Dy (P63/mmc), dilute Y solute / ML-r2SCAN / heat of solution ΔH_sol from the pure element 0.15 eV
orthorhombic U₆Fe₆CoGe₁₅ (Cmmm, No. 65) / ML-r2SCAN / elastic shear modulus 65 GPa